{"compound": "orthorhombic Ga1 La1 O3", "space_group": "Pnma, No. 62", "system": "hydrogen in an interstitial position (H(i))", "method": "an ML model of the study of a defect (r2SCAN, against HSE06's band edges)", "remark": "further charges may be stable", "defect's formation energy in mid-gap, under the growth that favours it [eV]": 1.40}
{"compound": "P-62m Pd2Si(11-21) on I4/mmm ZrH2(101)", "method": "ML-r2SCAN+rVV10", "remark": "this method failed a lab check", "work of separation [J/m²]": 2.45}